{"formula": "CaUPd₄Si₄", "sg": "P4/mmm", "xc": "ML-r2SCAN meta-GGA", "mean interband ε2 from 800 to 2500 nm": 39.7}